Within ML-r2SCAN meta-GGA, HfW₂Mn₉ [R3̄m] is found to have a plasma frequency of 1.37 eV.
a-Te₀.₉Ta₀.₁O₂.₀₅ was studied in ML-r2SCAN meta-GGA (remark: a learned potential made the glass), where its static relative permittivity equals 24.5.
Within ML-HSE06 hybrid DFT, the S_O defect in Li₂O₂ [P6₃/mmc] (remark: further charges may be stable) is found to have a (+1/0) CTL above the VBM of 0.79 eV.
a (100)-oriented Al₃Ni₁₃ surface [Im3̄m] was studied in ML-r2SCAN+rVV10, where its work function Φ equals 4.68 eV.
Within ML-HSE06 hybrid DFT, the (0001) surface of Ni2MoWO8 [P6322] (from the bulk band edges) is found to have an IP of 9.05 eV.
YLu₃Mg₃AgO₁₂ [Pnma] was studied in ML-r2SCAN+U, where its direction-averaged coefficient of linear thermal expansion (CLTE) at 300 K equals 8.5 ppm/K.
a hexagonal LiO(112̄0)/rhombohedral CrGeTe₃(0001) junction was studied in ML-r2SCAN+rVV10 with HSE06 band edges, where its valence-band offset (LiO minus CrGeTe₃) equals -1.13 eV.
Within ML-r2SCAN+rVV10, Pnma Ni3B(001) on Fm-3m TaC(100) (remark: this method failed a lab check) is found to have a work per unit area to separate the interface into two free surfaces of 3.51 J m⁻².
Li₂GaBi [Cmcm] was studied in ML-r2SCAN meta-GGA, where its formation energy equals -0.38 eV/atom.
Within ML-HSE06 hybrid DFT, a (010)-oriented Ba₃B₂S₆ surface [C2/c] (from the bulk band edges) is found to have an IP of 4.80 eV.
Within ML-r2SCAN+D3, a-Se₀.₆₄As₀.₁₈Te₀.₁₅Si₀.₀₃ (remark: a learned potential made the glass) is found to have a formation energy per atom (ΔE_f) of 0.00 eV/atom.
Within ML-HSE06 hybrid DFT, the (010) surface of Sn4TeSe3 [Pmn21] (from the bulk band edges) is found to have an IP of 4.29 eV.
Within ML-RPBE, a (001)-oriented YCo₂Ga₅ surface [Immm] is found to have an E_ads(H) from RPBE of -0.37 eV.
Within ML-r2SCAN+rVV10, a-Si₀.₄₈Zr₀.₃₇Ti₀.₁₅O₂ (remark: a learned potential made the glass) is found to have a volumetric mass density of 3.57 g/cm^3.
Within ML-r2SCAN+D3, amorphous Ga6Si4Sb6Te84 (remark: a learned potential made the glass) is found to have a formation energy per atom (ΔE_f) of 0.04 eV/atom.
SnSe₂ monolayer contacted by Pd(110) was studied in ML-r2SCAN+rVV10, where its unrelaxed work of adhesion equals 2.33 J m⁻².
Within ML-r2SCAN+rVV10 with HSE06 band edges, an orthorhombic LaAsTe(100)/monoclinic As₂S₃(010) junction is found to have a valence-band offset (LaAsTe minus As₂S₃) of 1.85 eV.
amorphous Ti41As18Sb13Te28 was studied in ML-r2SCAN+rVV10 (remark: a learned potential made the glass), where its formation energy per atom (E_form) equals -0.45 eV/atom.
Within ML-DFT (PBEsol), DyCoGe [Pnma] is found to have an intrinsic resistivity at 300 K of 104 μΩ-cm.
Y3MnGeB6 [Cmcm] was studied in ML-r2SCAN meta-GGA, where its bulk modulus K equals 141 GPa.
P63mc CdSe(11-20) on I41/a CaMoO4(001) was studied in ML-r2SCAN+rVV10 (remark: this method failed a lab check), where its work per unit area to separate the interface into two free surfaces equals 0.40 J m⁻².
a (110)-oriented LiGe₂N₃ surface [Cmc2₁] (from the bulk band edges) was studied in ML-HSE06 hybrid DFT, where its IP equals 6.55 eV.
Within ML-r2SCAN+rVV10, amorphous W30Se70 (remark: a learned potential made the glass) is found to have an E of 37.0 GPa.
Within ML-r2SCAN meta-GGA, Y2Hf6Mg2Cu2PbO19 [P21/m] is found to have a formation energy of -3.20 eV/atom.
PrDyYb₂S₆ [P2₁/m] was studied in ML-HSE06 hybrid DFT (remark: 4f levels left out), where its estimated E_gap equals 1.49 eV.
Within ML-r2SCAN meta-GGA, a (001)-oriented CaZr(PO₄)₂ surface [C2/c] (from the bulk band edges) is found to have an IP of 8.26 eV.
Within ML-r2SCAN+U, NiCo₂Hf₃(PO₄)₆ [R3] (at a temperature of 300 K) is found to have a κ_lat without phonon-isotope scattering of 1.72 W/mK.
Ni₅Ga₃ in contact with Si(100), with Er segregated at the interface was studied in ML-r2SCAN meta-GGA, where its interface energy per unit area equals 0.06 J m⁻².
MgS0.875Te0.125/MgS0.4375Se0.5625 on InP(001) was studied in ML-HSE06 with spin–orbit coupling (remark: this method failed a lab check), where its conduction-band offset (MgS₀.₄₃₇₅Se₀.₅₆₂₅ minus MgS₀.₈₇₅Te₀.₁₂₅) equals -0.08 eV.
a (001)-oriented Cu₃CdSbS₅ surface [Pnma] was studied in ML-r2SCAN+rVV10, where its work function Φ equals 5.32 eV.
Within ML-r2SCAN meta-GGA, Li7N2Br [Cmmm] is found to have an estimated E_gap of 2.04 eV.
Mn3Mo on amorphous HfO2 was studied in ML-r2SCAN meta-GGA (remark: a learned potential made the glass), where its unrelaxed W_sep equals 2.81 J m⁻².